Estimates for ideal, clean interfaces

cubic HgF2 (110) with an orthorhombic GdScO3 (100) overlayer; ML-predicted r2SCAN+rVV10; work of separation 2.58 J/m²
hexagonal La (0001) with an orthorhombic Ir2Si (001) overlayer; ML-predicted r2SCAN+rVV10; work of separation 3.89 J/m²